Values estimated by a neural network for real and hypothetical materials.

With ML-r2SCAN, we obtain for a RePd electrode on a-ZrO₂ (remark: a learned potential made the glass; this method failed a lab check) an effective work function of 4.44 eV.
With ML-r2SCAN, we obtain for Co2SbP (Pmma) a plasma frequency of 3.61 eV.